- AuCu₃In₃Nb₂Zr₈ (space group #146): ML-r²SCAN lowest bare plasma energy over all polarisations 1.78 eV
- SnPd₈Ge₂ (space group #71): ML-r²SCAN lowest bare plasma energy over all polarisations 4.16 eV